Surrogate-model predictions (not calculations)

compound  symmetry  case  functional  work function Φ [eV]
(331) CuCdIn surface  Fmmm  -  ML-DFT-r2SCAN  4.12
(210) ThPdSn surface  Pnma  -  ML-r2SCAN+rVV10  3.71
Hf6AuSn2  I-42m  (211) surface  ML-DFT (LDA)  4.17
(120) Sr$_2$Zn$_3$Ga$_5$ surface  Ibam  -  ML-DFT-r2SCAN  3.65
(10$\bar{1}$1) NbRhFe surface  R3m  -  ML-r2SCAN+rVV10  4.12
(104) AlV$_{14}$Si$_{15}$Mo$_2$W$_7$ surface  P4/mmm  -  ML-DFT-r2SCAN  4.62
(10$\bar{1}$2) LaCoAs surface  P6$_3$/mmc  -  ML-DFT-r2SCAN  3.15
(010) Cu$_3$Mg$_4$Si$_4$ surface  Ibam  -  ML-DFT-PBEsol  4.17
Pd8Cu2Hg  C2/m  (51-1) surface  ML-DFT-r2SCAN  5.07
CaAl2Zn2Cu2  C2/m  (201) surface  ML-r2SCAN+rVV10  3.80
Mg2Ag5  C2/c  (010) surface  ML-DFT-r2SCAN  4.11
(010) Pt$_4$B surface  Cmmm  -  ML-DFT (LDA)  5.77
(100) Sr$_2$NiSi surface  P2$_1$/m  -  ML-DFT-r2SCAN  2.26
(100) ZnMo$_6$Ru surface  Pmma  -  ML-DFT-r2SCAN  4.65
(113) Cu$_4$Zn$_3$Ga surface  P4/mmm  -  ML-DFT-r2SCAN  4.55
(21$\bar{3}$1) Pd$_{12}$Cu$_6$Ga surface  R$\bar{3}$  -  ML-DFT-r2SCAN  4.97
(130) B$_3$AlO surface  Cmcm  -  ML-DFT-r2SCAN  4.24
(01$\bar{1}$8) ordered Hf$_{0.75}$Ti$_{0.25}$N surface  R$\bar{3}$m  -  ML-DFT-r2SCAN  2.23
(30$\bar{3}$1) LaRu$_3$B$_2$ surface  P6/mmm  -  ML-DFT-r2SCAN  3.42
(101) Mo$_2$N$_3$ surface  Pnma  -  ML-DFT-r2SCAN  5.23
(010) Y$_2$Mn$_6$Al$_3$Ni$_{16}$Rh$_3$ surface  Fmmm  -  ML-DFT-r2SCAN  4.03
Nb2C3  Pnma  (010) surface  ML-DFT (LDA)  4.51
(111) YGaGe surface  Cmcm  -  ML-DFT-r2SCAN  3.87
Zr3Ge5Te6PtS  C2  (101) surface  ML-DFT-r2SCAN  4.70
(100) LaSc$_2$In$_{11}$Pt$_4$ surface  Cmc2$_1$  -  ML-DFT-r2SCAN  4.09
MgTa6Se8  P-1  (010) surface  ML-DFT-r2SCAN  4.15
(010) LaYSc$_3$Au surface  C2/c  -  ML-DFT-r2SCAN  3.03
(0001) RhCu$_9$Al$_8$ surface  R$\bar{3}$m  -  ML-DFT-r2SCAN  4.57
(201) WGeAs surface  C2/m  -  ML-DFT (LDA)  4.94
(101) EuIrPdGaSn surface  P4/nmm  -  ML-DFT-r2SCAN  3.13
(10$\bar{1}$1) Y$_2$Co$_3$Si surface  R$\bar{3}$m  -  ML-DFT-r2SCAN  2.69
(110) YbAuAl surface  Pnma  -  ML-DFT-PBEsol  3.60